## P42/n Zr3Si(100) on Fm-3m Au(111)
ML-r2SCAN+rVV10 results
Φ(Zr3Si) − Φ(Au): -1.7 eV